Estimated by a model fitted to DFT

monoclinic HfO2, Be_i defect adjacent to one Sc atom in place of a host Hf atom
functional: ML-predicted HSE06
binding energy of the pair in charge state -1: 0.21 eV

3C-SiC, Ag on C's site next to P on Si's site
functional: ML-HSE06
remark: shallow levels aren't counted
0/-1 level, VBM-referenced: 1.31 eV

monoclinic Ga2O3, first-neighbour pair formed by a single Ni atom replacing Ga and substitutional Zr on the Ga site
functional: estimated HSE06
binding energy (positive if they attract) (Ni_Ga(0) + Zr_Ga(+1) → Ni_Ga–Zr_Ga(+1)): 0.02 eV

cubic Y2O3 in Ia-3, Te substituting for O in the first coordination shell of Te substituting for O
functional: estimated HSE06
remark: shallow levels aren't counted
E_C − ε(-1/-2): 0.32 eV

AlN in P63mc, Mn_i carrying total charge 0, wurtzite
functional: ML-estimated r2SCAN
migration energy: 1.22 eV

Hf0.5Zr0.5O2 in hafnia's polar orthorhombic form, with Hf and Zr in alternate (001) planes, complex of Ga at a Hf site and interstitial Co
functional: ML-HSE06
remark: shallow levels aren't counted
thermodynamic charge transition level (+1/0) from the valence band: 3.03 eV

rutile TiO2, Ge in place of one Ti atom paired with a C interstitial
functional: estimated HSE06
pair binding energy at total charge 0: 0.19 eV

zinc-blende InP, Cl at a P site paired with Nb substituting for In
functional: ML-estimated HSE06
binding energy associated with Cl_P(+2) + Nb_In(+1) → Cl_P–Nb_In(+3): -0.36 eV